Machine-learning estimates, not calculations

| Compound | Method | Work of separation [J/m^2] |
|---|---|---|
| P4/mmm FePd(101) on I-42m V3S(110) | surrogate r²SCAN+rVV10 | 3.17 |
| Pnma Ni2Si (001) on a Pm-3m Cu3Au (100) substrate | surrogate r²SCAN+rVV10 | 3.43 |
| R-3m RbTmO2 (10-14) on an I-42d CuAlS2 (110) substrate | surrogate r²SCAN+rVV10 | 0.98 |
| Pm-3m Sc3InN (110) on a Pm-3m TmIn3 (100) substrate | surrogate r²SCAN+rVV10 | 2.14 |
| Fm-3m Ca (110) on a Fm-3m HfC (100) substrate | surrogate r²SCAN+rVV10 | 1.34 |
| P4_132 Nb3Al2C (110) on a Pm-3m Ti3InN (110) substrate | surrogate r²SCAN+rVV10 | 4.5 |
| C2/m Pt3Si (11-1) on a Fm-3m Pb (111) substrate | surrogate r²SCAN+rVV10 | 2.17 |
| Pbcn FeAl3Si2(001) on I41/amd Mo2N(001) | surrogate r²SCAN+rVV10 | 3.73 |